Estimates for ideal, clean interfaces

When Cu3Au (111) deposited on TiSi-terminated Ti5Si3 (0001) is calculated with ML-predicted r²SCAN+rVV10 (remark: this method has passed no lab check, and failed one on pairs that react), the separation work is 2.84 J/m2.
We ran ML-predicted r²SCAN+rVV10 on a P2_1/m Nb2Se3 (10-1)/I4_1/a SrZnF4 (101) stack (remark: this method failed a lab check: work of separation) and found that its ideal work of separation (W_sep) is 0.69 J/m2.
We ran ML-predicted r²SCAN+rVV10 on I4/m Nb5Se4(110) on I-42d CuBS2(110) (remark: this method failed a lab check: work of separation) and found that its ideal work of separation (W_sep) is 0.47 J/m2.
When a Fm-3m Pd (110)/Pnma LaLuO3 (100) stack is calculated with ML-predicted r²SCAN+rVV10 (remark: this method failed a lab check: work of separation), the ideal work of separation (W_sep) is 1.62 J/m2.
We ran ML-predicted r²SCAN+rVV10 on an I4/mmm La2BiO2 (103)/Im-3m Fe (110) stack and found that its ideal work of separation (W_sep) is 1.81 J/m2.
When Fm-3m PrH2(110) on I4/mmm Bi2O2Se(112) is calculated with ML-predicted r²SCAN+rVV10 (remark: this method failed a lab check: work of separation), the ideal work of separation (W_sep) is 1.72 J/m2.
When Pm-3m CuAu3(110) on Pnnm FeP2(001) is calculated with ML-predicted r²SCAN+rVV10 (remark: this method failed a lab check: work of separation), the ideal work of separation (W_sep) is 2.36 J/m2.
We ran ML-predicted r²SCAN+rVV10 on a Cmce Ga (001)/P6/mmm SrAg5 (0001) stack and found that its ideal work of separation (W_sep) is 1.68 J/m2.
We ran ML-predicted r²SCAN+rVV10 on a Fm-3m Pd (110)/Immm Sr2PdO3 (001) stack (remark: this method failed a lab check: work of separation) and found that its ideal work of separation (W_sep) is 1.6 J/m2.
We ran ML-predicted r²SCAN+rVV10 on a P6_3/mmc CrSb (0001)/P2_1 HfZrO4 (001) [ferroelectric hafnia (100)] stack (remark: this method failed a lab check: work of separation) and found that its ideal work of separation (W_sep) is 1.28 J/m2.
We ran ML-predicted r²SCAN+rVV10 on P21/c Ca3WO6(010) on Fd-3m Si(110) and found that its ideal work of separation (W_sep) is 1.89 J/m2.
When a Cmcm KCuO2 (010)/Pm-3m BaSnO3 (100) stack is calculated with ML-predicted r²SCAN+rVV10, the ideal work of separation (W_sep) is 0.89 J/m2.
When an I4/mcm TiSb2 (110)/P6_3/mmc Pm (0001) stack is calculated with ML-predicted r²SCAN+rVV10, the ideal work of separation (W_sep) is 2.34 J/m2.
When an I4/mmm TaNi2 (112)/F-43m CuI (110) stack is calculated with ML-predicted r²SCAN+rVV10 (remark: this method failed a lab check: work of separation), the ideal work of separation (W_sep) is 1.78 J/m2.
When a Fm-3m PbS (111)/C2/c Bi2Se3O10 (100) stack is calculated with ML-predicted r²SCAN+rVV10, the ideal work of separation (W_sep) is 0.29 J/m2.
When a Fm-3m YP (100)/F-43m InSb (100) stack is calculated with ML-predicted r²SCAN+rVV10 (remark: this method failed a lab check: work of separation), the ideal work of separation (W_sep) is 0.68 J/m2.
When a P6_3/mmc Sr (10-11)/P6_3/mmc Mg (10-10) stack is calculated with ML-predicted r²SCAN+rVV10, the ideal work of separation (W_sep) is 1.09 J/m2.
We ran ML-predicted r²SCAN+rVV10 on a P4_2/mnm RuO2 (100)/Fd-3m LiGa (110) stack and found that its ideal work of separation (W_sep) is 2.65 J/m2.
When a P6_3/mmc Ti3Al (0001)/R-3m Bi4Se3 (0001) stack is calculated with ML-predicted r²SCAN+rVV10, the ideal work of separation (W_sep) is 2.55 J/m2.
When a P6_3/mmc Be (10-11)/P-3m1 PtTe2 (0001) stack is calculated with ML-predicted r²SCAN+rVV10, the ideal work of separation (W_sep) is 0.85 J/m2.
We ran ML-predicted r²SCAN+rVV10 on a P2_13 CoSi (111)/Pm-3m ScPt3 (111) stack and found that its ideal work of separation (W_sep) is 3.66 J/m2.
We ran ML-predicted r²SCAN+rVV10 on a Fm-3m Pd (110)/R-3m Pt2Te3 (0001) stack and found that its ideal work of separation (W_sep) is 2.02 J/m2.
When Fm-3m Rh(111) on Pnma ZrGe(010) is calculated with ML-predicted r²SCAN+rVV10, the ideal work of separation (W_sep) is 4.18 J/m2.
We ran ML-predicted r²SCAN+rVV10 on a Pnma TiB (210)/Fm-3m CaS (100) stack (remark: this method failed a lab check: work of separation) and found that its ideal work of separation (W_sep) is 1.19 J/m2.